AlAsSb (Sb fraction 0.625)/Hg0.25Cd0.75S0.9375Se0.0625 heterojunction on a (110) InP substrate / ML-HSE06 with spin–orbit coupling (remark: this method failed a lab check) / CBO (Hg0.25Cd0.75S0.9375Se0.0625 relative to AlAs0.375Sb0.625): -1.08 eV
RbLi6Tl2CrO6 (space group Pna21), (100) surface, from the bulk band edges / ML-HSE / VBM depth below vacuum: 3.83 eV
(011) WUKO6 surface (space group Imma), from the bulk band edges / ML-HSE / VBM depth below vacuum: 5.75 eV
Nd3Ta7B22Os4 (space group C2/m), (010) surface / ML-r²SCAN / γ_surf: 2.54 J m⁻²
stack with a mixed oxide of titanium (75%) and lutetium (25%) between amorphous SiO2 and amorphous HfO2 / ML-r²SCAN (remark: a learned potential made the glass; this method failed a lab check; the HfO2 is largely crystalline) / ΔVt: -0.063 V
NbSc3C3 (space group Cmcm) / ML-r²SCAN / ωp: 2.05 eV
InLa3Se6 (space group Cmc2_1) / ML-r2SCAN and r2SCAN+rVV10 / electronic contribution to the dielectric constant: 6.67
Sc2GaP (space group Cmcm) / ML-r2SCAN+rVV10 / predicted Eg: 0.00 eV